Surrogate-model predictions for real and hypothetical materials (not first-principles results)

[ML-r²SCAN+rVV10] film of Pb (111) (Fm-3m) on Ti3InN (100) (Pm-3m) (remark: this method failed a lab check): work of separation = 1.84 J/m²
[ML-HSE06] GaVO4 (P6_3mc, #186): electronic permittivity = 2.63
[ML-r²SCAN] Sc4GeGa3 (Pmm2, #25): phonon-limited resistivity at 300 K = 44.2 μΩ cm
[ML-r²SCAN+rVV10] amorphous Zr0.52La0.38Hf0.1O1.81 (remark: a learned potential made the glass): density = 6.17 g/cm³
[ML-r²SCAN with HSE06 band edges] Si3C4 (P31c, #159), Si_i, in the growth environment that most promotes this defect (remark: further charges may be stable): formation energy with Fermi level in mid gap = 6.14 eV
[ML-r²SCAN+D3] amorphous S0.48Te0.34Ga0.12Sb0.06 (remark: a learned potential made the glass): estimated gap without tail states = 1.09 eV
[an ML model of a dielectric-dependent hybrid + spin-orbit coupling] SrxPb1−xHfO3 (x = 0.5)/LaYO3 interface on KTaO3(001) (remark: this method failed a lab check): hole barrier from the first layer into the second = 0.66 eV
[ML-r²SCAN] Fe3Si on GaSb(001): interface energy = 2.07 J/m²
[ML-r²SCAN+rVV10] LiZnAgAuO2F5 (P1) (remark: without LO-TO splitting): highest zone-center phonon = 830 cm⁻¹
[ML-r²SCAN] amorphous B0.35Te0.3Si0.21Co0.14 (remark: a learned potential made the glass): static dielectric constant = 16.3
[ML-r²SCAN+U+rVV10] Cr3O7 (Pmmn, #59): hole mass = 7.7 m_e
[an ML model of a learned potential] amorphous Se0.41As0.22Te0.2Ge0.17: density = 4.49 g/cm³
[ML-r²SCAN] SrIr2Si2 (I4/mmm): estimated band gap = 0.00 eV
[ML-r²SCAN+rVV10] TaSbO4F2 (Pnma, #62): hole mass = 3.7 m_e
[ML-r²SCAN+rVV10 with HSE06 band edges] AlSb (110) (F-43m)/BaSnO3 (100) (Pm-3m) heterointerface: valence offset (film less substrate) = 2.87 eV
[an ML model of a dielectric-dependent hybrid + spin-orbit coupling] SrZr0.5Ti0.5O3/KNbO3 on AgNbO3(001) (remark: this method failed a lab check): electron barrier from the first layer into the second = -1.55 eV